crystal, space group, system, method, remark, result
β-AlGaO3/β-Al1.5Ga0.5O3 on β-Al0.5Ga1.5O3(−201), -, -, an ML model of a dielectric-dependent hybrid+SOC, this method failed a lab check, hole barrier from the first layer into the second 0.19 eV
Ge, I-43m, V on Ge's site, ML-r2SCAN with HSE06 band edges, further charges may be stable, transition level above valence band (0/-1) 0.37 eV
intermetallic Zr2Co(11-24) surface, "P63/mmc, hexagonal", -, ML-r2SCAN+rVV10, -, work function 3.71 eV
chromium iridium selenide (Cr2IrSe5), "C2/m, monoclinic", -, ML-r2SCAN+rVV10, -, formation energy -0.62 eV/atom
platinum manganese (MnPt), "Pnma, orthorhombic", (210) surface, ML-r²SCAN, -, work function 4.73 eV
monolayer SnSe on NbN(100), -, -, ML-r2SCAN+rVV10, -, unrelaxed work of separation 1.52 J/m²
InxAl1−xAs (x = 0.375)/AlAs1−xPx (x = 0.6875) interface on GaAs(001), -, -, ML-HSE06+SOC, this method failed a lab check, electron barrier from the first layer into the second -0.44 eV
crystalline Zr3NbN4 on amorphous HfO2 with 2 O/nm² between them, -, -, ML-r²SCAN, a learned potential made the glass, unrelaxed work of separation 4.05 J/m²
chromium antimony trisulfide (CrSbS3), "Pnma, orthorhombic", -, ML-r2SCAN+rVV10 and PBEsol+U, -, static dielectric constant 30.0
Mg2Si2SbP3, "C2, monoclinic", V_Mg defect, ML-DD-RSH-CAM, further charges may be stable, transition level above valence band (0/-1) 0.54 eV
NiSb(10-10) on top of Nb5B6(010), -, -, ML-r2SCAN+rVV10, this method failed a lab check, work of separation 3.10 J/m²
Mg(0001) in contact with LiNbO3(11−20) (lithium niobate structure), -, -, ML-r2SCAN+rVV10, this method failed a lab check, work of separation 1.07 J/m²
"largely disordered Ru3Ir/Al2O3 interface, with 2 interfacial O atoms per nm²", -, -, ML-r²SCAN, a learned potential made the glass; this method failed a lab check, effective work function 5.11 eV
CaB2Se3S(311) surface, "Ama2, orthorhombic", -, ML-r²SCAN, -, surface energy 0.33 J/m2
CZSiS (Cu2ZnSiS4), "I-42m, tetragonal", "V_S defect, in the growth that favours it most", ML-r2SCAN with HSE06 band edges, further charges may be stable, formation energy with Fermi level in mid gap 2.14 eV
stack of two Al2S monolayers, -, -, ML-r2SCAN+rVV10, this method failed a lab check, work of separation 0.340 J/m²
R3m RbIO3(11-20) on R-3m Ba3V2O8(0001), -, -, ML-r2SCAN+rVV10 with HSE06 band edges, -, valence offset (film less substrate) -0.15 eV
Te10H4O2S2, "P21/c, monoclinic", -, ML-r2SCAN+rVV10, -, electron effective mass 0.45 m_e
intermetallic MnPd12Pt3, "P4/mmm, tetragonal", -, ML-r²SCAN, -, plasma frequency 5.14 eV
Si1−xGex (x = 0.3125)/Si1−xGex (x = 0.8125) interface on Si0.375Ge0.625(001), -, -, ML-HSE06+SOC, this method failed a lab check, electron barrier from the first layer into the second 0.44 eV
MgBO2F, P21/c, -, ML-r²SCAN, -, electron effective mass 0.54 m_e
Hf2Zr2Ta2Fe9Co, Cmme, -, ML-r²SCAN, -, bulk modulus 160 GPa
Ca2ZrTiSi2O10, P-1, Al on Ti's site, ML-HSE06, further charges may be stable, transition level above valence band (+1/0) 1.10 eV
R3m MoS2(0001) on P-4m2 Ga2AsP(112) [zincblende (110)], -, -, ML-r2SCAN+rVV10 with HSE06 band edges, -, valence offset (film less substrate) -0.23 eV